Surrogate-model predictions

compound & method & remark & work of separation [J/m²] \\
\hline
I-43d Y2C3(110) on F-43m VFeSb(110) & estimated r2SCAN+rVV10 & this method failed a lab check: work of separation & 2.84 \\
hexagonal beryllium oxide (10-10) on top of orthorhombic barium titanate (100) & estimated r2SCAN+rVV10 & - & 1.1 \\
Im-3m Nb(111) on P-62m TaN(10-10) & estimated r2SCAN+rVV10 & - & 4.86 \\
β-Ta$_2$N(0001) on top of hcp lutetium(0001) & estimated r2SCAN+rVV10 & - & 3.94 \\